The numbers that follow are not calculations or measurements: all are machine-learned estimates of what the specified method would give. Some random noise has been added.

Here the dopant segregation energy (best interface site relative to the semiconductor interior, negative if the interface is preferred) for interstitial Cl at the Si(001) face beneath a layer of PtGe2 (remark: an idealized interface) is given by ML-estimated r2SCAN as about -3.8 eV.
For one S atom in an interstitial position at an interface site in the LaSi2/Ge(001) stack (remark: an idealized interface), the dopant segregation energy (positive if the dopant prefers the semiconductor interior to every interface site) at the ML-estimated r2SCAN level of theory is -3.37 eV.
For a system consisting of one H atom in an interstitial position located at the Si(001)/Zr6FeAl2 boundary (remark: an idealized interface), the ML-estimated r2SCAN segregation energy (dopant energy at the best interface site minus that inside the semiconductor) is -1.8 eV.
ML-estimated r2SCAN puts the interfacial segregation energy for one Si atom in place of a host Ge atom at the boundary between Ge(111) and a film of Sc (remark: an idealized interface) at 0.1 eV.
ML-estimated r2SCAN segregation energy for the Au interstitial at the plane of contact between amorphous Ta0.8B0.2O2.3 and Si3Ge(001) (remark: an idealized interface; a learned potential made the glass): about -1.69 eV.
Question: For an interstitial Cl atom placed at the Pd5B2-on-Si(111) interface (remark: an idealized interface), what is the best-site segregation energy (interface minus semiconductor interior) in ML-estimated r2SCAN? Answer: about -3.27 eV.
ML-estimated r2SCAN best-site segregation energy for Fe at an interstitial site at the amorphous Al0.8Y0.2O1.5/Ge(001) interface (remark: an idealized interface; a learned potential made the glass): -1.1 eV.
Question: For an extra Ag atom between lattice sites at the junction of Nb3Rh and SiGe(110) (remark: an idealized interface), what is the segregation energy (minimum dopant energy over interface sites minus its energy within the semiconductor) in ML-estimated r2SCAN? Answer: about -2.72 eV.
For an interstitial S atom in the interfacial region of TaRh3/Si(110) (remark: an idealized interface), we find the ML-estimated r2SCAN interface segregation energy (lowest-energy interface site minus semiconductor bulk site) to be -1.2 eV.
Note that the ML-estimated r2SCAN interface segregation energy for W at an interstitial site sitting between the NiGe film and the Ge(001) surface (remark: an idealized interface) is -2.86 eV.
Note that the ML-estimated r2SCAN segregation energy per atom (most stable interface position minus a position inside the semiconductor) for one Co atom in an interstitial position at the amorphous Hf2La2O7/Si(001) interface (remark: an idealized interface; a learned potential made the glass) is -0.2 eV.
Note on an interface between Pt2Ge and Si(111) containing the O_i defect (remark: an idealized interface): segregation energy (final minus initial energy as the dopant leaves the semiconductor interior for the best interface site) with ML-estimated r2SCAN is about -0.2 eV.
ML-estimated r2SCAN puts the interfacial dopant segregation energy for the B_Si substitutional defect at an interface site in the W/Si(001) stack (remark: an idealized interface) at 0.0 eV.
